Rough figures, taken from calculations and perturbed at random.

The CBM of ZnP$_2$ relative to TiS$_2$ that approximate r²SCAN+rVV10 with HSE06 band edges assigns to trigonal titanium disulfide (0001) with a tetragonal zinc diphosphide (001) overlayer is 1.00 eV.
The entry for tin selenide (010) (Cmcm) with an orthorhombic SrN$_6$ (001) overlayer records the approximate r²SCAN+rVV10 with HSE06 band edges CBM of SrN$_6$ relative to SnSe as about 0.9 eV.
Entry for tetragonal copper cadmium germanium selenide (001) with an orthorhombic magnesium orthosilicate (101) overlayer: approximate r²SCAN+rVV10 with HSE06 band edges CBM of Mg$_2$SiO$_4$ relative to Cu$_2$CdGeSe$_4$ = 4.07 eV.
The approximate r²SCAN+rVV10 with HSE06 band edges value of the CBM of BaSnO$_3$ relative to HfO$_2$ for Pm-3m BaSnO3(110) on Pca21 HfO2(110) is about -3.2 eV.
Density functional theory with approximate r²SCAN+rVV10 with HSE06 band edges puts the CBM of KTbS$_2$ relative to NaBr for R-3m KTbS2(10-14) on Fm-3m NaBr(100) (remark: 4f levels left out) at -0.6 eV.
